Learned estimates of DFT results for possibly hypothetical materials.

At the ML-r2SCAN level, Sm4N2S3 (C2/m) (at 300 K) shows an ω at 90% κph accumulation of 124 cm-1.